Surrogate-model predictions

cubic Cu (111) deposited on rhombohedral InF₃ (112̄0) / surrogate r²SCAN+rVV10 (remark: this method failed a lab check: work of separation) / work of interfacial separation: 0.63 J/m^2
orthorhombic Co₂Si (100) deposited on monoclinic TaS₃ (101̄) / surrogate r²SCAN+rVV10 / work of interfacial separation: 2.04 J/m^2
cubic RuAl (110) deposited on rhombohedral Ba₂NF (101̄4) / surrogate r²SCAN+rVV10 (remark: this method failed a lab check: work of separation) / work of interfacial separation: 1.46 J/m^2
Fm-3m HoAs(100) on Pm-3m HoRh(111) / surrogate r²SCAN+rVV10 / work of interfacial separation: 2.08 J/m^2
hexagonal CuS (0001) deposited on orthorhombic Ni₂Si (001) / surrogate r²SCAN+rVV10 / work of interfacial separation: 2.11 J/m^2
hexagonal Zr (0001) deposited on tetragonal In (101) / surrogate r²SCAN+rVV10 / work of interfacial separation: 2.77 J/m^2
Pm-3m FeRh(110) on P63/mmc Tl(10-10) / surrogate r²SCAN+rVV10 / work of interfacial separation: 1.78 J/m^2
monoclinic Pt₃Si (111̄) deposited on cubic Ca (100) / surrogate r²SCAN+rVV10 / work of interfacial separation: 2.9 J/m^2
tetragonal TiGa₃ (112) deposited on hexagonal Re (101̄1) / surrogate r²SCAN+rVV10 / work of interfacial separation: 4.87 J/m^2
hexagonal Y₅Si₃ (0001) deposited on rhombohedral KLaS₂ (0001) / surrogate r²SCAN+rVV10 (remark: this method failed a lab check: work of separation) / work of interfacial separation: 1.05 J/m^2
cubic Ag (111) deposited on rhombohedral Pt₃Te₄ (0001) / surrogate r²SCAN+rVV10 / work of interfacial separation: 1.12 J/m^2
R-3m RbLaO2(10-14) on P21/m HfSe3(001) / surrogate r²SCAN+rVV10 / work of interfacial separation: 0.51 J/m^2
cubic ZrW₂ (110) deposited on monoclinic SrNb₂O₆ (010) / surrogate r²SCAN+rVV10 (remark: this method failed a lab check: work of separation) / work of interfacial separation: 2.48 J/m^2
film of Be (0001) on TaB (101) / surrogate r²SCAN+rVV10 (remark: this method has passed no lab check, and failed one on pairs that react) / work of separation (WoS): 3.35 J/m^2
W (100) (Im3̄m) deposited on hexagonal PrBr₃ (112̄0) / surrogate r²SCAN+rVV10 (remark: this method failed a lab check: work of separation) / work of interfacial separation: 0.84 J/m^2
cubic ZrRu (100) deposited on cubic V₃Si (110) / surrogate r²SCAN+rVV10 / work of interfacial separation: 5.47 J/m^2
film of Ag (001) on Ti-terminated Ti₂AlC (0001) / surrogate r²SCAN+rVV10 (remark: this method has passed no lab check, and failed one on pairs that react) / work of separation (WoS): 3.36 J/m^2
cubic Ni (100) deposited on trigonal Ti₆O (101̄0) / surrogate r²SCAN+rVV10 / work of interfacial separation: 4.96 J/m^2
orthorhombic RuB₂ (001) deposited on orthorhombic Hf₃AlN (001) / surrogate r²SCAN+rVV10 / work of interfacial separation: 4.04 J/m^2
hexagonal HfB₂ (101̄1) deposited on cubic InTe (100) / surrogate r²SCAN+rVV10 / work of interfacial separation: 1.48 J/m^2
monoclinic HfS₃ (001) deposited on cubic ZnSe (110) / surrogate r²SCAN+rVV10 / work of interfacial separation: 0.22 J/m^2
film of Li (110) on Mo₅Si₃ (101) / surrogate r²SCAN+rVV10 (remark: this method has passed no lab check, and failed one on pairs that react) / work of separation (WoS): 2.23 J/m^2
rhombohedral Bi₂Te₂Se (0001) deposited on rhombohedral KBrO₃ (112̄0) / surrogate r²SCAN+rVV10 / work of interfacial separation: 0.22 J/m^2
trigonal Ti₆O (0001) deposited on tetragonal MoO₂ (101) / surrogate r²SCAN+rVV10 / work of interfacial separation: 5.14 J/m^2